Formula & Symmetry & Theory & Remark & Result \\
\hline
V3Si on Cd2SeTe(110) & - & ML-r²SCAN & - & interface energy 1.13 J/m² \\
cubic Hf4InSnRh6 intermetallic & I-43m, no. 217 & ML-r²SCAN & - & energy of formation -0.84 eV/atom \\
orthorhombic indium germanide In8Ge & Fmmm, no. 69 & ML-r²SCAN & - & bulk modulus 42.3 GPa \\
tetragonal KNaH2Cl4 & I422, no. 97 & ML-r²SCAN & - & energy of formation -1.38 eV/atom \\
glassy B6Cu75Fe19 & - & ML-r²SCAN & a learned potential made the glass & density 8.47 g/cm³ \\
bilayer Mn3Sb2Se6 & - & ML-r²SCAN+rVV10 & this method failed a lab check & work of separation 0.381 J/m² \\
1L-arsenene on a Ru(0001) electrode & - & ML-r²SCAN+rVV10 & - & unrelaxed work of separation 2.04 J/m² \\
hexagonal hafnium aluminum nitride Hf4AlN3(10-10) surface & P63/mmc, no. 194 & ML-r²SCAN+rVV10 & - & surface energy 2.13 J/m2 \\